Surrogate-model predictions for materials that may not exist (not first-principles results)

Zr₄AuAsS₂ (P6̄m2, No. 187) was studied in ML-r2SCAN meta-GGA, where its Debye-averaged speed of sound equals 3.14 km/s.

Li₄BeO₃ (Cc, No. 9) was studied in ML-r2SCAN meta-GGA, where its Debye-averaged speed of sound equals 5.86 km/s.

Within ML-r2SCAN meta-GGA, ScAl₂GaIr₂Ru₂ (P4₂/nnm, No. 134) is found to have a Debye-averaged speed of sound of 3.56 km/s.

Within ML-r2SCAN meta-GGA, TiPPd (Immm, No. 71) is found to have a Debye-averaged speed of sound of 3.34 km/s.

Pu₆IrAl₅ (Immm, No. 71) was studied in ML-r2SCAN meta-GGA, where its Debye-averaged speed of sound equals 2.05 km/s.

IrSi₃As₃ (Cmc2₁, No. 36) was studied in ML-r2SCAN meta-GGA, where its Debye-averaged speed of sound equals 3.91 km/s.

Within ML-r2SCAN+rVV10, C₆H₆GaILi₂O (P2₁/c, No. 14) is found to have a Debye-averaged speed of sound of 1.90 km/s.

Sc₄N₃F₂ (C2/m, No. 12) was studied in ML-r2SCAN meta-GGA, where its Debye-averaged speed of sound equals 5.35 km/s.